Estimates, from a fitted model

Table. ML-estimated heat of formation [eV atom⁻¹].
CoY [Pm-3m] | -0.16
Lu8Te9 | -1.49
NdAl2N7O22 | -1.02
Dy5In7Ni5Pd2 | -0.61
SrTe2 | -1.29
CsF10Lu3 | -4.18
Ca3Cr2O10Zr2 | -3.27
GeLi8Se6 [P6_3cm] | -1.21